Machine-learned estimates follow: all values approximate what the named method would give, and none is a calculation or measurement. Some random noise has been added.

[ML-HSE06] The total neutral-cluster binding energy for the vacancy-centred MgGa2V cluster in germanium is 2.8 eV.
At the ML-HSE06 level, the neutral-pair binding energy (positive when the pair is more stable than its separate neutral parts) for a defect pair in silicon with one Li atom in an interstitial position next to the C-on-Si substitution is about 0.2 eV.
The short answer is that the ML-HSE06 defect-pair binding energy for the Ti_i defect with Ti substituting for Si as its nearest neighbour in silicon (remark: all defects neutral) is 1.72 eV.
For one O atom in an interstitial position and S at an interstitial site in adjacent positions in the silicon lattice, the defect binding energy (pair and separate parts all uncharged, positive means bound) at the ML-HSE06 level of theory is 0.80 eV.
For one Mn atom in an interstitial position adjacent to Be substituting for Si in SiGe (F-43m), the association energy (energy released on pairing, with all species neutral) at the ML-HSE06 level of theory is 2.10 eV.
